Estimated by a model fitted to DFT

Within ML-predicted HSE06, Al substituting for Hf next to Re in place of one Hf atom in monoclinic HfO2 is found to have a complex binding energy, Al_Hf(-1) + Re_Hf(+2) → Al_Hf–Re_Hf(+1) of 0.71 eV.